Calculated results with some random noise added

Calculations on the phosphorus-phosphorus pair (P_C–P_Si) in 4H-silicon carbide (P63mc) with approximate hybrid DFT (HSE06) yield an E_b (positive = bound) for (P_C-P_Si)^{2+} formed from P_C^{+} + P_Si^{+} of -0.42 eV.
With approximate hybrid DFT (HSE06), we obtain for the magnesium-tantalum pair (Mg_Hf–Ta_Hf) in m-hafnium oxide an E_b (positive = bound) for neutral defects of 3.35 eV.
Calculations on the nitrogen-silicon pair (N_O–Si_Al) in theta-alumina with approximate hybrid DFT (HSE06) yield an E_b (positive = bound) for (N_O-Si_Al)^{2+} formed from N_O^{+} + Si_Al^{+} of -0.56 eV.
With approximate hybrid DFT (HSE06), we obtain for the gallium-titanium pair (Ga_Zr–Ti_Zr) in monoclinic zirconia (P21/c) (remark: the host may rearrange around Ga_Zr–Ti_Zr(+1)) a trap level E_t − E_v (+/0) of 1.06 eV.
With approximate hybrid DFT (HSE06), we obtain for the magnesium-vacancy pair (Mg_Ga–V_N) in gallium nitride an E_b (positive = bound) for (Mg_Ga-V_N)^{0} formed from Mg_Ga^{-} + V_N^{+} of 0.97 eV.
Calculations on diffusion of interstitial boron in silicon (charge state -1) with approximate DFT (r2SCAN) yield a migration barrier for 3D percolation of 1.1 eV.
Calculations on the titanium-hydrogen pair (Ti_Hf–H_i) in HZO (Pc) (ordered alloy structure) with approximate hybrid DFT (HSE06) yield a trap level E_t − E_v (+/0) of 3.38 eV.